Estimates, from a fitted model

ML-estimated electronic dielectric constant:
tellurium dibromide (#14) is 6.2
Cr2BiI9 is 6.9
Zn2Y (Ba2Zn2Fe12O22) is 5.0
Sn0.997Se0.95O0.05 is 16.5
HgY2S4 is 5.9
SnSbBr5 is 5.00
Zr0.6Pt0.4S2 is 9.6
MgDyO3 is 3.67
Mg0.48Cu0.52Te is 9.0
CrCu2O5 (#12) is 5.5
Cs4Li3TbNb2Se10 is 4.77
HBrO3 is 3.22
thallium(I) tungstate is 4.21
Pb2Mg2Al12O22 is 3.05
zinc hydride is 4.06
KC3 is 2.81